Estimates, from a fitted model

# ML-estimated rigidity modulus [gigapascals]
Ti2CSe is 108
K3O (I-4) is 3.06
ZnTiNi2N2 is 84
Cd2Sb0.16Re1.84O7 (#227) is 64
yttrium magnesium germanide (Y2MgGe2) (#127) is 58
intermetallic Zr2.1Ni2Sn0.9 is 66
strontium nickel titanium oxide (SrNi3Ti4O12) is 105
intermetallic ZrMgNi is 34.5
lithium copper silicide (LiCu3Si) is 52
rhenium lead sulfide (RePb3S5) is 17.8
palladium nitride (PdN) is 57
Ti3Si0.87Ge0.13C2 is 140
Pb0.94Sn0.06F2 is 20.6
titanium nitride (Ti3N2) is 127
cobalt tetraboride (#58) is 162
Zr0.7Hf0.3C0.82 is 146
AlBMo0.97V0.03 is 151
Zn7Te6Se is 24.3
Fe3C6Br2F10 is 10.5
ytterbium palladium silicide (YbPdSi) is 41.4
VSb is 54
K7Sr6F19 is 22.2
Ti3GeSi2 is 95
palladium aluminum carbide (Pd3AlC2) is 46.3